Within ML-r2SCAN, Cs6AuH5 [C2/m] (at 300 K) is found to have an isochoric heat capacity of 0.97 MJ/(m³ K).

Ga2Ru3Rh6W [Imm2] was studied in ML-r2SCAN, where its permittivity at 633 nm (ε2) equals 40.7.

Within ML-r2SCAN, Sr2Nb6Fe4Cu4Ir [Amm2] is found to have a resistivity times mean free path of 27.8 ×10⁻¹⁶ Ω m².

Within ML-r2SCAN with HSE06 band edges, a film of V3Ir on β-Ga2O3(010) (remark: this method failed a lab check) is found to have a hole barrier of 3.96 eV.

Within ML-r2SCAN, Pd8CaK3 [Fmm2, orthorhombic] is found to have a reflectance (450 nm) of 47.9 %.

PdTiTe2 [Pmna] was studied in ML-r2SCAN+rVV10, where its estimated band gap with spin-orbit coupling equals 0.00 eV.

Within ML-r2SCAN, MgAs6Na5 [C2/m, monoclinic] is found to have a unscreened plasma energy of free electrons of 2.11 eV.

Within ML-r2SCAN+rVV10, ThLiCsCl6 [P-31c, trigonal] is found to have a cohesive energy of 4.28 eV/atom.

Within ML-r2SCAN + spin-orbit coupling, LiYO2 [R-3m] is found to have a valence spin splitting of 0.00 meV.

Within ML-r2SCAN, Zn3Ag7Ce2 [P-1, triclinic] is found to have an interband ε2 (5 eV) of 5.95.

Within ML-r2SCAN, Ag2BaSiTeS3 [P1, triclinic] is found to have a total infrared intensity of 2422 km/mol.

Within ML-r2SCAN, Y3ZnGa2 [P4/mmm] is found to have a cohesive energy of 3.83 eV/atom.